ML estimates for real and hypothetical materials (not calculations).

[ML-r2SCAN with HSE06 band edges] Li3O4Ta in C2/c, #15, scandium on the tantalum site (ScTa), in the growth that favours it most (remark: further charges may be stable): E_form (EF at midgap) = 0.03 eV
[ML-r2SCAN+rVV10 with HSE06 band edges] CdCl4Rb2 in I4/mmm, #139, hydrogen at an interstitial site (H(i)), in the growth that favours it most (remark: further charges may be stable): E_form (EF at midgap) = 1.30 eV
[an ML model of the study of a defect (r2SCAN, against HSE06's band edges)] AlCaN3Si in Cc, #9, palladium on the aluminum site (PdAl) (remark: further charges may be stable): E_f(defect) at EF = (EV + EC)/2 for the most favorable chemical potentials = 4.76 eV
[ML-r2SCAN with HSE06 band edges] CuInS2 in I-42d, interstitial In, in the growth that favours it most (remark: further charges may be stable): E_form (EF at midgap) = 2.77 eV
[ML-r2SCAN with HSE06 band edges] NiSnZr in F-43m, #216, nitrogen on the tin site (NSn), in the growth that favours it most (remark: further charges may be stable): E_form (EF at midgap) = 5.80 eV
[an ML model of the study of a defect (r2SCAN+rVV10, against HSE06's band edges)] GeSe in Pnma, #62, niobium on the germanium site (NbGe) (remark: further charges may be stable): E_f(defect) at EF = (EV + EC)/2 for the most favorable chemical potentials = 2.24 eV
[ML-r2SCAN+rVV10 with HSE06 band edges] OS3Sn2 in P3m1, #156, antisite sulfur on the oxygen sublattice (SO), in the growth that favours it most (remark: further charges may be stable): E_form (EF at midgap) = 0.41 eV
[ML-r2SCAN with HSE06 band edges] PRuSe in P21/c, #14, chlorine on the selenium site (ClSe), in the growth that favours it most (remark: further charges may be stable): E_form (EF at midgap) = 1.36 eV
[ML-r2SCAN+rVV10 with HSE06 band edges] CdTe2Zn in Pmn21, #31, cadmium vacancy (VCd), in the growth that favours it most (remark: further charges may be stable): E_form (EF at midgap) = 0.59 eV
[ML-r2SCAN with HSE06 band edges] GeO4Si in P3121, #152, chlorine on the oxygen site (ClO), in the growth that favours it most (remark: further charges may be stable): E_form (EF at midgap) = 1.53 eV
[ML-r2SCAN with HSE06 band edges] AlBiO16Sn6 in C2/m, #12, boron on the tin site (BSn), in the growth that favours it most (remark: further charges may be stable): E_form (EF at midgap) = 2.78 eV
[ML-r2SCAN with HSE06 band edges] Al2BaO18Sb2 in Pbcn, #60, arsenic on the antimony site (AsSb), in the growth that favours it most (remark: further charges may be stable): E_form (EF at midgap) = 0.32 eV
[an ML model of the study of a defect (r2SCAN, against HSE06's band edges)] In3CrN4 in Pmn21, Fe on In's site (remark: further charges may be stable): E_f(defect) at EF = (EV + EC)/2 for the most favorable chemical potentials = 0.66 eV
[ML-r2SCAN with HSE06 band edges] orthorhombic perovskite O3SrZr in Pnma, #62, oxygen self-interstitial (O(i)), in the growth that favours it most (remark: further charges may be stable): E_form (EF at midgap) = 1.81 eV
[ML-r2SCAN with HSE06 band edges] NaFeO2 in R32, interstitial O, in the growth that favours it most (remark: further charges may be stable): E_form (EF at midgap) = 1.60 eV
[ML-r2SCAN+rVV10 with HSE06 band edges] K2Au2SnTe4 in P-1, Au vacancy, in the growth that favours it most (remark: further charges may be stable): E_form (EF at midgap) = 0.35 eV